Q: What does ML-DFT (r2SCAN) give for PrTiAlO5 (space group #43) (temp. 300 K)?
A: The median free path of the heat carriers is 43 nm.